{"compound": "CaHfO4", "space_group": "P-1", "method": "ML-r²SCAN", "static relative permittivity": 12.1}
{"compound": "Li(110)/ZrO2(110) (polar orthorhombic hafnia type) interface", "method": "ML-r2SCAN+rVV10", "remark": "this method failed a lab check", "reversible work per unit area to separate the interface into two free surfaces [J m-2]": 1.64}
{"compound": "Bi2NS2", "space_group": "#12", "method": "ML-r2SCAN+rVV10", "hole effective mass [mₑ]": 0.56}
{"compound": "PdTe2 on AlN(10-10)", "method": "ML-r2SCAN with HSE06 band edges", "remark": "this method failed a lab check", "electron Schottky barrier [eV]": 2.82}
{"compound": "RhNi2Mn6", "space_group": "#164", "method": "ML-r2SCAN, quasi-harmonic to first order", "average linear CTE at 300 K (r2SCAN) [ppm/°C]": 12.8}
{"compound": "Ni alloyed with Sr (T = 550 K)", "method": "ML-r²SCAN", "grain-boundary segregation free energy ΔG_seg [eV]": -2.20}
{"compound": "La2S6O21 (212) surface", "space_group": "#2", "method": "ML-r²SCAN", "surface energy [J m-2]": 0.30}
{"compound": "InSbSe", "space_group": "#8", "system": "Br_Se center, at the allowed chemical potentials that minimize its formation energy", "method": "ML-r2SCAN+rVV10 with HSE06 band edges", "remark": "further charges may be stable", "ΔH_f (E_F = E_VBM + E_g/2) [eV]": 0.57}